Machine-learning estimates, not calculations

## C15 LuIr2(100)/cubic HfW2(100) interface
surrogate r2SCAN+rVV10 results
work of interfacial separation: 6.55 J m-2

## α2-Ti3Al(0001)/cubic ZrIr3(111) interface
surrogate r2SCAN+rVV10 results
work of interfacial separation: 5.66 J m-2

## hexagonal PtSn(10-10)/tetragonal Mo5Ge3(110) interface
surrogate r2SCAN+rVV10 results
work of interfacial separation: 2.42 J m-2

## I4/mmm NbPd3(001) on P4/nmm AgLaOS(001)
surrogate r2SCAN+rVV10 results
remark: this method failed a lab check: work of separation
work of interfacial separation: 2.59 J m-2